Surrogate-model predictions

| Formula | Space group | System | Functional | Result |
|---|---|---|---|---|
| 4H-SiC | P63mc | Te on C's site next to Zn on Si's site | ML-HSE06 | pairing energy for Te_C²⁺ + Zn_Si²⁻ -> (Te_C-Zn_Si)⁰ (> 0 is attractive) 2.73 eV |
| HfO2 | Pca21 | Cu diffusing interstitially, polar orthorhombic, neutral charge state | ML-predicted r²SCAN | migration barrier 1.2 eV |
| wurtzite GaN | P63mc | Si on Ga's site next to interstitial vanadium (V, which isn't a vacancy) | ML-estimated HSE06 | pairing energy for neutral pair from neutral constituents (> 0 is attractive) 0.29 eV |
| β-Ga2O3 | - | Fe-on-Ga substitution neighboring a Sr-on-Ga substitution | ML-estimated HSE06 | pairing energy for neutral pair from neutral constituents (> 0 is attractive) 0.52 eV |